According to ML-r2SCAN with HSE06 band edges, the RhGe/Si (001) metal-semiconductor junction, with Er segregation (remark: this method failed a lab check; 4f levels left out) has an electron barrier of 0.5 eV.